Approximate values from a learned model:

ML-r²SCAN run on Y6Rh5Ag in Immm, Rh and Ag on each other's sites, charge: 0 finished: antisite pair formation energy (nearby sites) = 0.0 eV
ML-r²SCAN run on Ag7PtPd8 in P-1, Ag–Pt antisite pair, charge: 0 finished: antisite pair formation energy (nearby sites) = -0.1 eV
ML-r2SCAN+rVV10 run on Co2AuS4 in Fd-3m, Co–S antisite pair, charge: 0 finished: antisite pair formation energy (nearby sites) = 3.7 eV
ML-r²SCAN run on CaSnAs in P4/nmm, Ca and Sn on each other's sites, charge: 0 finished: antisite pair formation energy (nearby sites) = 1.7 eV
ML-r²SCAN run on Sc3U2Ge3 in Cmcm, U–Ge antisite pair, charge: 0 finished: antisite pair formation energy (nearby sites) = 2.7 eV
ML-r²SCAN run on chalcopyrite MgGeAs2, Ge–Mg antisite pair, charge: 0 finished: antisite pair formation energy (nearby sites) = 1.3 eV
ML-r²SCAN run on SrPd2Zn4 in Pnma, Sr–Pd antisite pair, charge: 0 finished: antisite pair formation energy (nearby sites) = 2.4 eV
ML-r²SCAN run on Fe5Zn in Cmmm, Fe–Zn antisite pair, charge: 0 finished: antisite pair formation energy (nearby sites) = 0.0 eV
ML-r²SCAN run on YMgAsO in P4/nmm, Y–Mg antisite pair, charge: 0 finished: antisite pair formation energy (nearby sites) = 3.3 eV
ML-r²SCAN run on KAlSe2 in I-42d, K–Al antisite pair, charge: 0 finished: antisite pair formation energy (nearby sites) = 3.7 eV
ML-r²SCAN run on Mg2Cu2In in P4/mbm, In–Mg antisite pair, charge: 0 finished: antisite pair formation energy (nearby sites) = 0.6 eV
ML-r²SCAN run on CsHTe in I4/m, Te–Cs antisite pair, charge: 0 finished: antisite pair formation energy (nearby sites) = 3.6 eV
ML-r²SCAN run on MgCr3 in Fm-3m, Mg–Cr antisite pair, charge: 0 finished: antisite pair formation energy (nearby sites) = 0.3 eV
ML-r2SCAN+rVV10 run on Rb2Li2SeS in P4mm, Rb–Li antisite pair, charge: 0 finished: antisite pair formation energy (nearby sites) = 2.0 eV
ML-r²SCAN run on Cr3Si-type Ta3Pt, Pt–Ta antisite pair, charge: 0 finished: antisite pair formation energy (nearby sites) = 0.9 eV
ML-r²SCAN run on RhAlO3 in I222, Al–Rh antisite pair, charge: 0 finished: antisite pair formation energy (nearby sites) = 0.6 eV
ML-r2SCAN+rVV10 run on Rb2Tl2PdSn2Te9 in Fmmm, Pd–Tl antisite pair, charge: 0 finished: antisite pair formation energy (nearby sites) = 1.1 eV
ML-r²SCAN run on Ta6PdTe in P21/m, Te–Pd antisite pair, charge: 0 finished: antisite pair formation energy (nearby sites) = 1.2 eV
ML-r²SCAN run on Ca8Au3Si12 in Cmmm, Au–Ca antisite pair, charge: 0 finished: antisite pair formation energy (nearby sites) = 2.3 eV
ML-r2SCAN+rVV10 run on ZnSnAsP in Cc, P–Zn antisite pair, charge: 0 finished: antisite pair formation energy (nearby sites) = 2.8 eV
ML-r²SCAN run on Ca3SiS in Pnma, Ca–Si antisite pair, charge: 0 finished: antisite pair formation energy (nearby sites) = 6.1 eV
ML-r²SCAN run on ScMg2Cu in Cmcm, Sc and Cu on each other's sites, charge: 0 finished: antisite pair formation energy (nearby sites) = 1.8 eV
ML-r²SCAN run on BaAu2Sn2 in P4/nmm, Au–Sn antisite pair, charge: 0 finished: antisite pair formation energy (nearby sites) = 0.6 eV
ML-r2SCAN+rVV10 run on MgNiSe2 in I-42d, Mg–Ni antisite pair, charge: 0 finished: antisite pair formation energy (nearby sites) = 0.2 eV